{"compound": "monolayer MoSSe (Se side down) on Nb2CS2", "method": "ML-r²SCAN+rVV10", "Wad (unrelaxed) [J/m²]": 0.4}
{"compound": "Ge4TeO3", "space_group": "P-1", "system": "Ge migration by the vacancy mechanism, charge: 2, path: the easiest", "method": "ML-HSE06 on a learned potential's paths", "activation barrier for hopping [eV]": 0.7}
{"compound": "Fe2 La9 Mg3 O7 S14 Sc1", "space_group": "P1", "system": "at a temperature of 300 K", "method": "ML-r2SCAN", "lattice thermal conductivity κ_pure of isotopically pure material [W/m·K]": 1.9}
{"compound": "Ru₃Si electrode on a-Al₂O₃, interfacial oxygen 4.5 nm⁻²", "method": "ML-r2SCAN", "remark": "a learned potential made the glass", "W_sep (unrelaxed) [J/m²]": 2.0}
{"compound": "Ba1 Rb2 Se2", "space_group": "P-3m1", "method": "ML-r2SCAN", "remark": "without LO-TO splitting", "highest-frequency Γ mode without LO–TO splitting [cm-1]": 130}
{"compound": "Nb2Ir18PtW3", "space_group": "P4/mmm", "method": "ML-r2SCAN", "bulk modulus [GPa]": 352}
{"compound": "Sr2CoMoO6", "space_group": "R-3m", "method": "ML-r²SCAN+U", "bulk modulus [GPa]": 134}
{"compound": "CaHfO3/CaSnO3 on SmScO3(001)", "method": "an ML model of a dielectric-dependent hybrid+SOC", "remark": "this method failed a lab check", "Ec(CaSnO₃) - Ec(CaHfO₃) [eV]": -2.3}
{"compound": "I4/mmm TaNi2(110) on P3221 CaIr2P2(0001)", "method": "ML-r²SCAN+rVV10 with HSE06 band edges", "remark": "this method failed a lab check", "n-type SBH [eV]": 0.5}
{"compound": "SrGaO", "space_group": "P63/mmc", "system": "neutral O vacancy, O-rich", "method": "ML-r2SCAN", "formation energy [eV]": 5.4}
{"compound": "Ba2 Li1 Pd5 Zn8", "space_group": "Pmm2", "method": "ML-r²SCAN+rVV10", "Drude plasma frequency [eV]": 4.2}
{"compound": "In27 P26 Sb1", "space_group": "F-43m", "method": "ML-r²SCAN+rVV10", "predicted energy band gap [eV]": 0.9}